Surrogate-model predictions

At the ML-estimated r2SCAN meta-GGA level, hafnium hopping between interstitial positions in InGaAs2 (P-4m2) (ordered zinc-blende, +2 charge state) shows a migration barrier of 1.2 eV.